* BaSrTi2O6(100) [perovskite (110)] with a TmMg(110) overlayer: ML-r2SCAN+rVV10 with HSE06 band edges (remark: this method failed a lab check; 4f levels left out) Schottky barrier to the conduction band 0.03 eV
* Nd2(CN2)3 (R-3c), (11-23) surface, from the bulk band edges: ML-DFT-r2SCAN (remark: 4f levels left out) ionization potential 6.27 eV
* In7AlP8 (F-43m), Si on Al's site: ML-DFT-HSE06 (remark: further charges may be stable) trap level Et − Ev (+/0) 1.70 eV
* iridium (Fm-3m), dilute As solute: ML-DFT-r2SCAN solution energy relative to the elemental solute 1.61 eV
* AlSb2AsP12C14 (P-1): ML-DFT-r2SCAN ΔEf 0.07 eV atom⁻¹
* amorphous Ag58P9S33: ML-r2SCAN+rVV10 (remark: a learned potential made the glass) Young's modulus of elasticity 40.9 GPa
* Al0.6875Ga0.3125P/GaAs0.75Sb0.25 on In0.375Al0.625As(001): ML-HSE06 + spin-orbit coupling (remark: this method failed a lab check) valence-band edge of Al0.6875Ga0.3125P above that of GaAs0.75Sb0.25 -0.79 eV
* W5Ta4 (C2/m): ML-DFT-r2SCAN unscreened plasma frequency 6.32 eV
* ZrTe2/MoSe2 monolayer junction: ML-r2SCAN+rVV10 with HSE06 band edges (remark: this method failed a lab check) Schottky barrier to the conduction band 1.16 eV
* MoZrO4 (I4_1md): ML-DFT-r2SCAN predicted energy gap 0.00 eV
* HfAl3Zn2Pd6 (P3m1): ML-DFT-r2SCAN predicted energy gap 0.00 eV
* Ba(110) bonded to MnP-type NiGe(210): ML-r2SCAN+rVV10 (remark: this method failed a lab check) separation work 2.02 J m⁻²
* ordered Ga0.875Al0.125As (F-43m), tellurium incorporated on the arsenic sublattice, in the growth that favours it most: ML-r2SCAN with HSE06 band edges (remark: further charges may be stable) midgap formation energy 0.42 eV
* Zn2CrSi6Ni3Pt14 (Pmn21): ML-DFT-r2SCAN ΔEf -0.60 eV atom⁻¹
* PtNi2O4 (Fd-3m): ML-PBEsol+U high-frequency relative permittivity 7.77
* ordered Ge0.5Sn0.5Fe2 (Pmm2): ML-DFT-HSE06 predicted energy gap 0.00 eV
* Cu4Sr15F47 (P4/mbm): ML-r2SCAN+U ΔEf -3.23 eV atom⁻¹
* In0.77Hf0.23OxNy glass (N/(N+O) = 0.19): ML-r2SCAN+rVV10 (remark: a learned potential made the glass) Young's modulus of elasticity 115 GPa
* Bi2BaS4 (P-6), (10-10) facet: ML-r2SCAN+rVV10 ionization potential 5.21 eV
* Ge0.52Al0.48OxNy glass (N/(N+O) = 0.15): ML-DFT-HSE06 (remark: a learned potential made the glass) predicted energy gap including band tails 3.99 eV
* BiAgCa2S4 (Fmm2): ML-DFT-HSE06 predicted energy gap 1.20 eV
* Fm-3m Th(110) on P63/mmc Na3As(10-10): ML-r2SCAN+rVV10 with HSE06 band edges (remark: this method failed a lab check) Schottky barrier to the conduction band -0.45 eV
* SnS2 (P21/c), (100) surface, from the bulk band edges: ML-DFT-r2SCAN ionization potential 6.82 eV
* CrB(010)/CdCl2(0001) interface, coincidence cell 2: ML-r2SCAN+rVV10 (remark: this method failed a lab check) ideal work of separation (W_sep) 0.83 J m⁻²